Estimated by a model fitted to DFT

According to ML-estimated r2SCAN+rVV10, LaTe(100) on V$_3$S(110) has a work per unit area to separate the interface into two free surfaces of 1.4 J m⁻².

At the ML-estimated r2SCAN+rVV10 level, Y$_4$C$_5$(010) on SrCuAs(0001) (remark: this method failed a lab check: work of separation) shows a work per unit area to separate the interface into two free surfaces of 1.2 J m⁻².

According to ML-estimated r2SCAN+rVV10, Ir(100) on Ac(110) has a work per unit area to separate the interface into two free surfaces of 4.1 J m⁻².

According to ML-estimated r2SCAN+rVV10, Au(100) on Zn$_2$SnO$_4$(001) [spinel (100)] (remark: this method failed a lab check: work of separation) has a work per unit area to separate the interface into two free surfaces of 1.3 J m⁻².

At the ML-estimated r2SCAN+rVV10 level, ScSi(001) on tetragonal BaTiO$_3$(100) (remark: this method failed a lab check: work of separation) shows a work per unit area to separate the interface into two free surfaces of 1.6 J m⁻².

According to ML-estimated r2SCAN+rVV10, a film of La(001) on SrO(001) (remark: this method failed a lab check: a work of adhesion's change between two substrates) has a reversible work per unit area to separate the interface into two free surfaces of 1 J m⁻².

At the ML-estimated r2SCAN+rVV10 level, Ba$_3$SiO$_5$(110) on MgGeN$_2$(010) shows a work per unit area to separate the interface into two free surfaces of 1.7 J m⁻².

According to ML-estimated r2SCAN+rVV10, NbSe$_2$(0001) on ThN(110) has a work per unit area to separate the interface into two free surfaces of 2.2 J m⁻².

According to ML-estimated r2SCAN+rVV10, Rb$_2$PtC$_2$(10$\bar{1}$0) on orthorhombic CsPbBr$_3$(010) has a work per unit area to separate the interface into two free surfaces of 0.5 J m⁻².

At the ML-estimated r2SCAN+rVV10 level, P63/mmc Ta2GaC(0001) on Pnma ZrGe(110) shows a work per unit area to separate the interface into two free surfaces of 3.6 J m⁻².

At the ML-estimated r2SCAN+rVV10 level, ZrB$_2$(10$\bar{1}$1) on bcc W(100) shows a work per unit area to separate the interface into two free surfaces of 4.8 J m⁻².

At the ML-estimated r2SCAN+rVV10 level, Cu(110) on TaB(111) shows a work per unit area to separate the interface into two free surfaces of 3.6 J m⁻².